Estimates for ideal, clean interfaces

La (001) on top of CoSi₂ (111) by ML-r2SCAN+rVV10 (remark: this method has passed no lab check, and failed one on pairs that react) -> work of separation 3.34 J/m²
tetragonal Ti₄O₅ (101)/hexagonal Zr₂InN (101̄0) interface by ML-r2SCAN+rVV10 -> work of separation 1.94 J/m²